# ML estimates for real and hypothetical materials (not simulated directly)

WTc2O7 (space group I-4m2) by ML-r2SCAN => E_coh (SOC) 5.80 eV per atom
Lu3Au3Ni2 (space group Pmmm) by ML-r2SCAN => E_coh (SOC) 4.71 eV per atom
Ni12Be3Si (space group Im-3m) by ML-r2SCAN => E_coh (SOC) 4.67 eV per atom
NbVMo8Pd3Pt24 (space group Pc) by ML-r2SCAN => E_coh (SOC) 5.58 eV per atom